ML estimates for possibly hypothetical materials:

We ran ML-HSE06 on Se₄Sn₅Te [I4] and found that its high-frequency dielectric constant is 28. We ran ML-r2SCAN+rVV10 with HSE06 band edges on hexagonal MoTe₂(0001) covered by full-Heusler Co₂MnAl(111) (remark: this method failed a lab check) and found that its Schottky barrier Φn is 0.4 eV. When S₅Sc₃Tl [P1] is calculated with ML-r2SCAN+rVV10, the hole effective mass is 0.8 mₑ. When HfO₆Zr₂(113̄) [P2₁/c] is calculated with ML-r2SCAN, the ionization potential (IP) is 6.8 eV. We ran ML-r2SCAN on the (001) surface of Sr2SnO4 [Cmce] (from the bulk band edges) and found that its ionization potential (IP) is 6.3 eV. When Bi₂CuMg₂Zn [P6₃/mmc] is calculated with ML-r2SCAN+rVV10, the modulus of rigidity is 16 GPa. When Fe-B-Si metallic glass (11 at.% B and 5 at.% Si, balance Fe) is calculated with ML-r2SCAN (remark: a learned potential made the glass), the per-atom formation energy is 0.0 eV atom⁻¹. When a Li-for-Mg substitution (LiMg) in MgO₃Ti [R3c] is calculated with ML-r2SCAN with HSE06 band edges (remark: further charges may be stable), the charge-state transition level (0/-1) referenced to the VBM is 1.0 eV.